These calculated values have been blurred a little, so none is exact

Interstitial vanadium diffusion in cubic yttrium aluminum garnet [Ia3̄d] (garnet, q = +4, unpaired electrons: 1) was studied in approximate r2SCAN meta-GGA (remark: In r2SCAN a form with the displaced host atom further from the guest, or the host further rearranged, lies up to 0.2 eV below the lowest compact form), where its 3D migration barrier equals 0.86 eV.
Within approximate HSE06, a complex of a vacant Se site and the Cl_Se substitutional defect at nearest-neighbour separation in sphalerite ZnSe (remark: the host may rearrange around Cl_Se–v_Se(+1)) is found to have a Fermi-level-dependent binding energy at mid-gap of -0.36 eV.